Estimated by a model fitted to DFT

Task: estimate the ML-estimated r2SCAN+rVV10 result for ScSb(100) [Fm-3m] grown on Ti3AlN(111) [Pm-3m].
Answer: work of separation 2.31 J/m²

Task: estimate the ML-estimated r2SCAN+rVV10 result for MoSi2(110) [I4/mmm] grown on CdCl2(0001) [R-3m] (remark: this method failed a lab check: work of separation).
Answer: work of separation 0.4 J/m²

Q: What does ML-estimated r2SCAN+rVV10 give for Pa-3 CuS2(100) on Fm-3m Pd(111)?
A: The work of separation is 2.08 J/m².

Task: estimate the ML-estimated r2SCAN+rVV10 result for ZrTe(11-20) [P-6m2] grown on PrNbO4(22-1) [C2/c] (remark: this method failed a lab check: work of separation).
Answer: work of separation 1.23 J/m²

Q: What does ML-estimated r2SCAN+rVV10 give for Nb3Se4(11-20) [P63/m] grown on Mo3Si(100) [Pm-3n]?
A: The work of separation is 1.94 J/m².

Q: What does ML-estimated r2SCAN+rVV10 give for ZrB12(100) [Fm-3m] grown on LuMg(100) [Pm-3m]?
A: The work of separation is 4.26 J/m².

Q: What does ML-estimated r2SCAN+rVV10 give for Mo3Si(100) [Pm-3n] grown on Ag2O(100) [Pn-3m] (remark: this method failed a lab check: work of separation)?
A: The work of separation is 3.9 J/m².

Q: What does ML-estimated r2SCAN+rVV10 give for TaN(11-20) [P-6m2] grown on NdSe(100) [Fm-3m]?
A: The work of separation is 2.25 J/m².